| compound | space group | system | method | γ_surf [J/m^2] |
|---|---|---|---|---|
| orthorhombic GaZr8 | #63 | (130) face | ML-r²SCAN | 1.81 |
| hexagonal Tm2MnAl3 | #194 | (0001) face | ML-r²SCAN | 1.62 |
| tetragonal V4P7 | #115 | (001) face | ML-r²SCAN | 1.15 |
| Fe5Si | Cmmm | (221) surface | ML-r2SCAN+rVV10 | 2.64 |
| AgScTe2 | R3m | (10-11) surface | ML-r2SCAN+rVV10 | 0.50 |
| Pb3RuI3 | P21/m | (100) surface | ML-r2SCAN+rVV10 | 0.18 |
| orthorhombic Sc6Ti20WC26 | #44 | (011) face | ML-r²SCAN | 2.05 |
| tetragonal Lu16Cd4GeIr3 | #139 | (110) face | ML-r²SCAN | 1.22 |